Rough figures, taken from calculations and perturbed at random.

Going by approximate HSE06, the migration barrier for 3D diffusion for Sb interstitial migration in corundum Al2O3 (R-3c, #167, net charge +5) (remark: In r2SCAN a form with the displaced host atom further from the guest, or the host further rearranged, lies up to 0.7 eV below the lowest compact form) should be about 4.83 eV.
Note that the approximate r²SCAN [0 1 0] migration barrier for Na migration by the interstitial mechanism in YF3 (Pnma, orthorhombic, charge +1) is about 1.25 eV.
For Ni migration by the interstitial mechanism in Sc2O3 (Ia-3, bixbyite, charge +2, unpaired electrons: 2), the migration barrier for 3D diffusion at the approximate HSE06 level of theory is 1.7 eV.
For Co interstitial migration in fluorite-type CaF2 (Fm-3m, #225, singly positive, unpaired electrons: 2), we find the approximate r²SCAN migration barrier for 3D diffusion to be about 2.2 eV.
We report the approximate r²SCAN migration barrier for 3D diffusion for Au-vacancy-assisted migration of Au-site W in fcc Au (Fm-3m, #225) as 1.17 eV.
In the case of W interstitial migration in bixbyite Sc2O3 (Ia-3, #206, doubly positive, unpaired electrons: 2), the migration barrier for 3D diffusion from approximate r²SCAN is about 3.0 eV.
For Ti interstitial migration in orthorhombic YF3 (Pnma, #62, doubly positive, unpaired electrons: 2), the [0 1 0] migration barrier at the approximate r²SCAN level of theory is about 1.50 eV.
For Be interstitial migration in θ-Al2O3 (C2/m, #12, doubly positive), the [0 1 0] migration barrier expected from approximate HSE06 is 0.59 eV.
We report the approximate r²SCAN migration barrier for 3D diffusion for Hf migration by the interstitial mechanism in LaAlO3 (R-3c, rhombohedral, charge +2, unpaired electrons: 2) (remark: In HSE06 the form with 0 unpaired electrons is 0.05 eV lower, and its own barrier is 2.66 eV) as 2.15 eV.
Going by approximate r²SCAN, the migration barrier for 3D diffusion for Ca interstitial migration in anatase TiO2 (I4_1/amd, #141, doubly positive) should be about 0.84 eV.
As for Zn-vacancy-assisted migration of Zn-site Ti in zincblende ZnTe (F-43m, #216, net charge 0), the migration barrier for 3D diffusion with approximate HSE06 comes out at about 1.41 eV.
